* Cr5Co3N14 (space group P1, triclinic): ML-HSE06 predicted bandgap energy 0.00 eV
* NaScS2 (space group Fd-3m, cubic): ML-DD-RSH-CAM with spin-orbit coupling predicted bandgap energy 3.20 eV
* Rb4Ag2Fe2O5 (space group C2/m, monoclinic): ML-HSE06 predicted bandgap energy 2.49 eV
* Fe3OsO7 (space group Amm2): ML-HSE06 predicted bandgap energy 1.70 eV